formula & functional & remark & valence band offset ΔEv (positive if lower in the substrate) [eV] \\
\hline
orthorhombic Ag2BaSnSe4 (010) on a cubic GaAs (110) substrate & ML-r2SCAN+rVV10 with HSE06 band edges & - & 0.37 \\
pyrochlore Ca2Ta2O7 (110) on a sulvanite-type Cu3VSe4 (110) substrate & ML-r2SCAN+rVV10 with HSE06 band edges & - & -1.51 \\
SiO2 (001) (I-42d) on an orthorhombic SiS2 (010) substrate & ML-r2SCAN+rVV10 with HSE06 band edges & - & -2.81 \\
cubic SiC2N4 (100) on a tetragonal K2PdCl4 (001) substrate & ML-r2SCAN+rVV10 with HSE06 band edges & - & -2.11 \\
tetragonal AgLaOS (001) on a tetragonal Zr3GeO8 (001) substrate & ML-r2SCAN+rVV10 with HSE06 band edges & - & 3.75 \\
hexagonal InN (0001)A on a ferroelectric orthorhombic ZrO2 (100) substrate & ML-r2SCAN+rVV10 with HSE06 band edges & - & 2.19 \\
tetragonal AgInSe2 (101) on a tetragonal InGaSb2 (100) [zincblende (110)] substrate & ML-r2SCAN+rVV10 with HSE06 band edges & - & -0.87 \\
cubic ZnAl2O4 (110) on an orthorhombic RbO (001) substrate & ML-r2SCAN+rVV10 with HSE06 band edges & - & -4.21 \\
rhombohedral GeTe (11-20) on a cubic NaCl (110) substrate, fit 3 & ML-r2SCAN+rVV10 with HSE06 band edges & - & 3.46 \\
monoclinic NdCuS2 (001) on a cubic CsPbBr3 (100) substrate & ML-r2SCAN+rVV10 with HSE06 band edges & 4f levels left out & -0.26 \\
cubic K2Pt (111) on a cubic Si (100) substrate & ML-r2SCAN+rVV10 with HSE06 band edges & - & -0.75 \\
α-Ge3N4 (10-10) on a cubic Si (111) substrate & ML-r2SCAN+rVV10 with HSE06 band edges & - & -1.49 \\
monoclinic As2S3 (010) on a cubic Si (100) substrate, fit 2 & ML-r2SCAN+rVV10 with HSE06 band edges & - & -0.73 \\
rhombohedral Ba2PCl (0001) on an orthorhombic InS (010) substrate & ML-r2SCAN+rVV10 with HSE06 band edges & - & 1.18 \\
R-3m Sb2Te3(0001) on P21/c LaTaO4(001), fit 2 & ML-r2SCAN+rVV10 with HSE06 band edges & - & 2.24 \\
cubic CaSe (100) on a trigonal SiO2 (10-11) substrate, fit 2 & ML-r2SCAN+rVV10 with HSE06 band edges & - & 3.15 \\